Estimates from a network trained on simulations for real and hypothetical materials (not first-principles results)

We ran ML-DD-RSH-CAM on Nb on Zr's site in K2ZrSi3O9 (space group P63/m) (remark: further charges may be stable) and found that its (0/+) level relative to the valence band maximum is 5.49 eV. We ran ML-HSE06 hybrid DFT on the Si vacancy (VSi) in monoclinic Ca1 Cd1 O6 Si2 (space group #15) (remark: further charges may be stable) and found that its (0/+) level relative to the valence band maximum is 1.34 eV. When H on O's site in BaMo4O8(YO4)2 (space group I-42m) is calculated with ML-r2SCAN with HSE06 band edges (remark: further charges may be stable), the (0/+) level relative to the valence band maximum is 3.89 eV. We ran ML-HSE06 hybrid DFT on F on the Te site (FTe) in hexagonal Se4 Te2 W3 (space group #187) (remark: further charges may be stable) and found that its (0/+) level relative to the valence band maximum is 1.02 eV. When Er on the Li site (ErLi) in orthorhombic lithium orthothioborate (space group #62) is calculated with ML-r2SCAN with HSE06 band edges (remark: further charges may be stable; 4f levels left out), the (0/+) level relative to the valence band maximum is 2.93 eV. When N on the S site (NS) in monoclinic hafnium trisulfide (space group #11) is calculated with ML-HSE06 hybrid DFT (remark: further charges may be stable), the (0/+) level relative to the valence band maximum is 0.37 eV. When a native Ca interstitial (Ca_i) in tetragonal Ca2 O4 Ti1 (space group #139) is calculated with ML-HSE06 hybrid DFT (remark: further charges may be stable), the (0/+) level relative to the valence band maximum is 3.62 eV. When C on N's site in CaMg3GeN4 (space group I41/a) is calculated with ML-HSE06 hybrid DFT (remark: further charges may be stable), the (0/+) level relative to the valence band maximum is 0.77 eV.